Rough figures, taken from calculations and perturbed at random.

In the case of a P atom occupying a Ge lattice site neighboring a P atom occupying a Si lattice site (PGe–PSi) in zinc blende SiGe (an ordered alloy) (remark: P_Ge–P_Si(+2) can rearrange into a lower defect; P_Ge–P_Si can rearrange into a lower defect), the ΔE relative to the closest pair (lowest found, q = +2, d = 4.6 Å) from approximate DFT (r2SCAN) is about -0.7 eV.
This section concerns an Al atom occupying an Y lattice site neighboring an O vacancy (AlY–VO) in cubic Y₂O₃, whose (0/-1) CTL above the VBM in approximate DFT (r2SCAN) is about 4.20 eV.
Property: impurity segregation energy (interface minus bulk Si₀.₂₅Ge₀.₇₅); system: Te in place of Ge or Si at the interface of Ge on Si0.25Ge0.75(001) (1.59×10¹⁴ per cm²) (remark: the alloy is an ordered stand-in); approximate hybrid DFT (HSE06) value: 0.0 eV.
Within the approximate DFT (r2SCAN) approximation, the energy of the impurity replacing In in the third atomic layer of InP with respect to the main interface site for Sn in place of Al or In at the interface of In0.5Al0.5As on InP(001) (1.43×10¹⁴ per cm²) takes the value about 0.1 eV.
Checked the approximate hybrid DFT (HSE06) association energy (Fermi level at the host's own trapped hole's level, positive means attraction) for an Y atom occupying a Hf lattice site neighboring an interstitial F atom (Y_Hf–Fᵢ) in monoclinic HfO₂ (remark: Y_Hf–F_i(+1) can rearrange into a lower defect; Y_Hf–F_i(+1) is lower with its parts further apart; the host may rearrange around Y_Hf–F_i(+1); a lower state of Y_Hf–F_i(+1) may be missing; Y_Hf–F_i can rearrange into a lower defect; the host may rearrange around Y_Hf(+1); F_i(+1) can rearrange into a lower defect; F_i can rearrange into a lower defect) and got 0.62 eV.
In this work, the dopant energy in bulk In₀.₂₅Ga₀.₇₅N relative to bulk GaN for Cl as an interstitial at the interface of In0.25Ga0.75N on GaN(0001) (2.85×10¹⁴ per cm²) at the approximate hybrid DFT (HSE06) level is -0.85 eV.
According to approximate DFT (r2SCAN), the E(impurity at interface) − E(impurity in bulk Si) for F as an interstitial at the interface of Si0.75Ge0.25 on Si(110) (0.6×10¹⁴ per cm²) (remark: the alloy is an ordered stand-in) equals -0.2 eV.
